Approximate values: calculated results with some random noise added.

The approximate r²SCAN (VASP, unrelaxed, k points: 4) prediction for the electron barrier height shift of Al for Si in plane 4 (site 1, with 2 Ge and 2 Si as neighbours) at a contact of amorphous Ti0.50(Si,Ge)0.50 on Si0.5Ge0.5, sample 14 is about 0.63 eV.
Modelling a-Ti0.50(Si,Ge)0.50/Si0.5Ge0.5 interface model 4 with In_Ge in plane 4 (site 3, first shell of 1 Ge and 3 Si) with approximate HSE06+SOC, one finds that the electron barrier height shift is about 0.6 eV.
Approximate r²SCAN (VASP, unrelaxed, k points: 2) electron barrier height shift for B substituting for Si in plane 3 (site 4, 4 Si neighbors) at the a-Ti0.50Si0.50/Si interface, sample 14: 0.39 eV.
[approximate r²SCAN (Ansatz, on VASP's structure)] The electron barrier height shift for As at film void site 1 (neighbors Ti ×1, Ge ×3, Si ×4) in a-Ti0.50(Si,Ge)0.50/Si0.5Ge0.5 contact stack sample #14 is -0.07 eV.
Approximate HSE06+SOC predicts the electron barrier height shift for S for Ge in plane 1 (site 4, with 2 Ti and 3 Ge as neighbours) at a contact of amorphous Ti0.50Ge0.50 on Ge, sample 3 to be -0.2 eV.
Going by approximate r²SCAN (VASP, relaxed), the electron barrier height shift for a substitutional selenium impurity at the Si0.5Ge0.5/amorphous Ti0.50(Si,Ge)0.50 junction (sample 10, atomic plane 2, germanium site 4, adjacent to 2 titanium, 2 germanium and 1 silicon atoms) should be about -0.02 eV.
Our approximate r²SCAN (VASP, unrelaxed) estimate of the electron barrier height shift for a-Ti0.50(Si,Ge)0.50/Si0.5Ge0.5 interface model 3 with B_Ge in plane 4 (site 3, first shell of 3 Ge and 1 Si) is 0.7 eV.
Within approximate HSE06+SOC, the electron barrier height shift for P for Si in plane 3 (site 1, with 2 Ge and 2 Si as neighbours) at a contact of amorphous Ti0.50(Si,Ge)0.50 on Si0.5Ge0.5, sample 1 comes to -0.64 eV.
System: Se substituting for Si on the film side of the interface between Si and amorphous Hf0.50Si0.50 (sample 4, site 1, coordinated by 3 Hf and 3 Si); functional: approximate HSE06+SOC; electron barrier height shift: about -0.1 eV.
For reference, the approximate HSE06+SOC electron barrier height shift for wide sample 8 of the Si/amorphous Ti0.50Si0.50 junction with Si replaced by Se at site 3 of the film (coordination shell of 6 Ti and 1 Si) is about -0.08 eV.
The electron barrier height shift for substitutional P on Si site 3 (4 Co and 2 Si neighbors) in layer 1 of the a-Co0.50Si0.50/Si interface (sample 1), according to approximate HSE06+SOC, is about -0.1 eV.
Property: electron barrier height shift; system: a-Ti0.50(Si,Ge)0.50/Si0.5Ge0.5 interface model 7 with P_Ge in plane 1 (site 2, first shell of 2 Ge and 2 Si); approximate HSE06+SOC value: -0.6 eV.
The approximate r²SCAN (VASP, relaxed, spin orbit: False) prediction for the electron barrier height shift of Sn for Si in the film (site 12, with 8 Ti and 1 Si as neighbours) at a contact of amorphous Ti0.62Si0.38 on Si, sample 1 is about -0.1 eV.
